A machine-learned model estimated all of the following values to approximate the stated functional; they are not calculations or measurements. Some random noise has been added.

Note that the estimated r²SCAN+rVV10 impurity-modified work of separation for Sn(100)/SnO₂(101) with 7.4e14 atoms/cm² of F between film and substrate (remark: this method failed a lab check: a work of adhesion's change between two substrates) is 1.9 J m-2.
At the estimated DFT (r2SCAN) level, the relaxed film-substrate work of separation for Sb(0001) on W₂B(101) with F at 0.50 monolayer coverage between them (remark: not checked against measurements) is about 1.2 J m-2.
Property: relaxed film-substrate work of separation; system: the Pd(111)/baddeleyite-type ZrO₂(1̄11) stack with 2.3 S atoms per square nanometre between the layers (remark: not checked against measurements); estimated DFT (r2SCAN) value: 0.61 J m-2.
The estimated DFT (r2SCAN) data give the relaxed separation work (lower of the values for leaving the impurity on the film or on the substrate) for a film of Rh(001) on 4H-type SiC(101̄0) with 7.5 H atoms per square nanometre at the interface (remark: not checked against measurements) as 1.8 J m-2.
The relaxed work of separation obtained with estimated r²SCAN+rVV10 for the CoAl(110)/MoB₂(011̄2) interface after the addition of 4.6e14 B atoms per square centimetre (remark: this method has passed no lab check, and failed one on pairs that react) is 4.0 J m-2.
Entry for an overlayer of Rh(111) on SrHfO₃(001) with a sheet density of 7.4e14 F atoms per cm² at the buried interface (remark: not checked against measurements): estimated DFT (r2SCAN) work of adhesion (energy per area to part the interface into relaxed surfaces, leaving the impurity where the energy is lower) = about 2.0 J m-2.
In the estimated DFT (r2SCAN) description of W(110)/C-ended W₂C(110) with 1/4 ML of H between film and substrate (remark: not checked against measurements), the relaxed work of separation (impurity left on the energetically preferred surface) is 3.31 J m-2.
